Q: What does ML-hybrid DFT (HSE06) give for PdP6I2 (space group P-1)?
A: The estimated bandgap is 1.46 eV.

Q: What does ML-BEEF-vdW, on RPBE's structures give for the (1 1 0) surface of Fe4Mo9Rh2O36 (space group Imm2)?
A: The energy of adsorption Ead of sulfur at the BEEF-vdW level is 0.10 eV.